Predictions of a model fitted to DFT for real and hypothetical materials (not calculations):

We ran ML-DFT (r2SCAN) on Cr-doped Cu at 750 K and found that its grain boundary segregation free energy is -0.30 eV.
We ran ML-DFT (r2SCAN) on S-doped Ni at 750 K and found that its grain boundary segregation free energy is -1.21 eV.
We ran ML-DFT (r2SCAN) on Y-doped Co at 550 K and found that its grain boundary segregation free energy is -1.52 eV.
We ran ML-DFT (r2SCAN) on In-doped Mo at 450 K and found that its grain boundary segregation free energy is -0.95 eV.
We ran ML-DFT (r2SCAN) on In-doped Rh at 550 K and found that its grain boundary segregation free energy is -0.54 eV.
When Li in Al at 800 K is calculated with ML-DFT (r2SCAN), the grain boundary segregation free energy is -0.21 eV.
When Hg in hcp Co at 400 K is calculated with ML-DFT (r2SCAN), the grain boundary segregation free energy is -0.66 eV.
When Ru-doped Al at 550 K is calculated with ML-DFT (r2SCAN), the grain boundary segregation free energy is -0.48 eV.
We ran ML-DFT (r2SCAN) on Tc-doped Pt at 550 K and found that its grain boundary segregation free energy is 0.01 eV.
When Sb-doped Ti at 600 K is calculated with ML-DFT (r2SCAN), the grain boundary segregation free energy is -0.31 eV.
We ran ML-DFT (r2SCAN) on O in Cu at 700 K and found that its grain boundary segregation free energy is -0.82 eV.
When Cl-doped Mo at 750 K is calculated with ML-DFT (r2SCAN), the grain boundary segregation free energy is -2.22 eV.